Within ML-r²SCAN+U+rVV10, Rb3MnCl7 in P4/mbm is found to have a m_h* (ab plane) of 6.3 mₑ. Within ML-r²SCAN+rVV10, ClSe in P42/ncm is found to have a m_h* (ab plane) of 1.83 mₑ. Within ML-r²SCAN+U, Sr2TaVO6 in I4/mmm is found to have a m_h* (ab plane) of 6.2 mₑ. CsLaMgBr6 in P-31c was studied in ML-r²SCAN+rVV10, where its m_h* (ab plane) equals 10.9 mₑ. Within ML-r2SCAN meta-GGA, Ca2Mg7Si4S2 in I4/mmm is found to have a m_h* (ab plane) of 0.57 mₑ. Li6HfO5 in I4mm was studied in ML-r2SCAN meta-GGA, where its m_h* (ab plane) equals 1.78 mₑ. Al7S10 in R32 was studied in ML-r2SCAN meta-GGA, where its m_h* (ab plane) equals 20.8 mₑ. Within ML-r²SCAN+rVV10, WMo2Se2O4 in P-6m2 is found to have a m_h* (ab plane) of 0.64 mₑ. Ca2NiTeO6 in I4/m was studied in ML-r²SCAN+U, where its m_h* (ab plane) equals 1.99 mₑ. Within ML-r²SCAN+U+rVV10, BeCl2 in R-3m is found to have a m_h* (ab plane) of 3.4 mₑ. Cd2ScNbO6 in R3 was studied in ML-r2SCAN meta-GGA, where its m_h* (ab plane) equals 2.42 mₑ. Cs3Cr2Cl9 in P6_3/mmc was studied in ML-r²SCAN+U+rVV10, where its m_h* (ab plane) equals 7.4 mₑ. SrMnSi3O9 in P-6c2 was studied in ML-r²SCAN+U, where its m_h* (ab plane) equals 9.2 mₑ. Cs2Ba6Hf3As3OF15 in R-3m was studied in ML-r2SCAN meta-GGA, where its m_h* (ab plane) equals 1.05 mₑ. Within ML-r2SCAN meta-GGA, RaSn2P2 in I4/mmm is found to have a m_h* (ab plane) of 0.59 mₑ. CsBeP in P6_3mc was studied in ML-r²SCAN+rVV10, where its m_h* (ab plane) equals 0.63 mₑ. Within ML-r2SCAN meta-GGA, La3CoInS7 in P63 is found to have a m_h* (ab plane) of 8.6 mₑ. Within ML-r2SCAN meta-GGA, SrZn2V2O8 in R-3 is found to have a m_h* (ab plane) of 2.92 mₑ. Within ML-r²SCAN+rVV10, AcNpO4 in P4/mmm is found to have a m_h* (ab plane) of 2.69 mₑ. Within ML-r²SCAN+rVV10, RbScMgBr6 in P312 is found to have a m_h* (ab plane) of 5.0 mₑ. B2AgK(TeO3)2 in P-3m1 was studied in ML-r2SCAN meta-GGA, where its m_h* (ab plane) equals 3.8 mₑ. Cs3Cd2Cl7 in I4/mmm was studied in ML-r²SCAN+rVV10, where its m_h* (ab plane) equals 1.38 mₑ. Within ML-r2SCAN meta-GGA, YCu3S3 in R-3 is found to have a m_h* (ab plane) of 0.60 mₑ. Within ML-r²SCAN+rVV10, KNaPuBr6 in P-31c is found to have a m_h* (ab plane) of 10.6 mₑ.